| Formula | Space group | Functional | Result |
|---|---|---|---|
| InTeI | P21/c | ML-r2SCAN+rVV10, quasi-harmonic to first order | mean linear thermal expansion at 300 K by r2SCAN 19.6 10⁻⁶/K |
| Al3Zr3Y7N13 | #221 | ML-r²SCAN | mean linear thermal expansion at 300 K 7.6 ppm/K |